Surrogate-model predictions

β-Si3N4, Hf occupying one Si site and the Zn-on-Si substitution on neighbouring sites by estimated HSE06 → E_B (neutral) 0.41 eV
wurtzite ZnO, As on Zn's site next to interstitial H by ML-estimated HSE06 (remark: shallow levels aren't counted) → +4/+2 level, VBM-referenced 0.71 eV
4H-SiC, Mg on the C sublattice directly beside one Cl atom in place of a host C atom by ML-predicted HSE06 → binding energy associated with Cl_C(+3) + Mg_C(-1) → Cl_C–Mg_C(+2) 1.9 eV
monoclinic Ga2O3, F at an interstitial site in the first coordination shell of La at a site normally held by Ga by estimated HSE06 → complex binding energy for total charge -1 0.74 eV
Si2N2O [Cmc21], one Zr atom in place of a host Si atom paired with P at a site normally held by Si at nearest-neighbour distance by estimated HSE06 → neutral binding energy 0.98 eV
diamond cubic Si [Fd-3m], extra Fe atom between lattice sites in the first coordination shell of a single N interstitial by surrogate HSE06 → binding energy when E_F lies at the valence band's top 0.77 eV
BAs [F-43m], migration of interstitial Ta, zinc-blende, charge +3 by ML-predicted r2SCAN → activation energy for migration 2.34 eV
hexagonal La2O3 [P-3m1], C on La's site next to a vacancy of O by ML-estimated HSE06 (remark: shallow levels aren't counted) → (+3/+1) level measured from the valence band maximum 3.73 eV
ZrSiO4, interstitially diffusing Sr in the +2 charge state, zircon-type by estimated r2SCAN → migration energy 0.46 eV
HfZrO4 [Pc], Be on the Hf site paired with the Hf vacancy, an ordered alloy by estimated HSE06 (remark: shallow levels aren't counted) → E_C − ε(-4/-6) 3.15 eV
θ-Al2O3, beryllium in place of one aluminum atom paired with silicon substituting for aluminum by ML-estimated HSE06 → E_B (neutral) 5.75 eV
monoclinic HfO2, extra H atom between lattice sites in the first coordination shell of As substituting for Hf by ML-estimated HSE06 → defect-pair binding energy for As_Hf(-1) + H_i(-1) → As_Hf–H_i(-2) 0.63 eV